a-Si-C-H (25 at.% C and 6 at.% H, balance Si, 1.956 g/cc) was studied in ML-r2SCAN+rVV10 (remark: a learned potential made the glass), where its Young's modulus equals 88 GPa.
Within ML-r2SCAN meta-GGA, Ca2Ta(PO4)3 (R3, No. 146) is found to have an estimated band gap of 4.22 eV.
Within ML-r2SCAN meta-GGA, amorphous Mg46La32Zr22 (remark: a learned potential made the glass) is found to have a formation energy of 0.09 eV/atom.
Within ML-r2SCAN+rVV10, the AuSn (10-11) (P63/mmc)/AlSb (110) (F-43m) interface (remark: this method failed a lab check) is found to have a work of separation of 1.11 J/m².
amorphous Ag68Al19Ge13 oxide was studied in ML-r2SCAN meta-GGA (remark: a learned potential made the glass), where its static dielectric constant equals 13.6.
a-Si0.81Zn0.19O1.81 was studied in ML-r2SCAN with HSE06's shift (remark: a learned potential made the glass; this method failed a lab check), where its estimated Tauc gap equals 5.26 eV.
Cd0.75Mg0.25S/In0.8125Al0.1875As0.9375P0.0625 on InP(110) was studied in ML-HSE06 + spin-orbit coupling (remark: this method failed a lab check), where its hole barrier from the first layer into the second equals -1.60 eV.
Within ML-r2SCAN+rVV10 with HSE06 band edges, the Gd3NbO7 (100) (Cmcm)/LaAlO3 (10-14) (R-3c) heterojunction (remark: 4f levels left out) is found to have a valence offset (film less substrate) of 0.02 eV.
ScGa2SnO6 (1 0 1) (Pnnm, No. 58) was studied in ML-r2SCAN meta-GGA, where its surface energy equals 0.60 J/m2.
A Sb antisite on the Al site in ordered In0.75Al0.25Sb (P-43m, No. 215) was studied in ML-DD-RSH-CAM (remark: further charges may be stable), where its transition level above valence band (+1/0) equals 0.78 eV.
Within ML-r2SCAN+rVV10, the NaHF2 (11-20) (R-3m)/Ca3Ti2O7 (100) (Cmc21) interface, lattice match 2 (remark: this method failed a lab check) is found to have a work of separation of 0.86 J/m².
Within ML-r2SCAN+rVV10 with HSE06 band edges, P63/mmc CuAlO2(10-10) on P-3m1 HfSe2(0001) is found to have a valence offset (film less substrate) of -0.40 eV.
Within ML-r2SCAN meta-GGA, Y2LaCu2 (Immm, No. 71) is found to have a shear modulus of 16.8 GPa.
Within ML-r2SCAN meta-GGA, Rb3V2HSe2O13 (P3, No. 143) (for T = 300 K) is found to have an isotopically pure lattice thermal conductivity of 0.70 W/(m K).
Within ML-r2SCAN+rVV10, GaSbS4 (P2/m, No. 10) (remark: without LO-TO splitting) is found to have a top optical phonon of 363 cm-1.
O and Cr on each other's sites in Be15Cr2O18 (P-31m) (charge: 0) was studied in ML-r2SCAN+U, where its energy to exchange two nearby atoms equals 11.40 eV.
Within ML-r2SCAN meta-GGA, RbCe3Te6 (Cmc21, No. 36) is found to have an energy of formation of -1.50 eV/atom.
LaMgZn2 (2 1 0) (Fm-3m, No. 225) was studied in ML-r2SCAN meta-GGA, where its work function equals 3.32 eV.
Within ML-r2SCAN+rVV10, AlSe (0 1 0) (Pbca, No. 61) is found to have an ionization energy of 5.88 eV.
TlO(OH) (Pmn21, No. 31) was studied in ML-r2SCAN meta-GGA, where its hole mass equals 1.94 m_e.
Within ML-HSE06 hybrid DFT, Ga-site Cr in ordered Ga0.5Al0.5P (R3m, No. 160) (remark: further charges may be stable) is found to have a transition level above valence band (0/-1) of 1.19 eV.
Cs2RbPaSe4 (P2/m, No. 10) was studied in ML-r2SCAN+rVV10, where its hole mass equals 1.22 m_e.
a-Ta0.75Nb0.15Y0.1O2.4 was studied in ML-r2SCAN+rVV10 (remark: a learned potential made the glass), where its Young's modulus equals 88 GPa.
P-4m2 Ga2AsP(001) [zincblende (100)] on I4/mmm Ba4Sb2O(001), fit 2 was studied in ML-r2SCAN+rVV10 with HSE06 band edges, where its valence offset (film less substrate) equals -0.42 eV.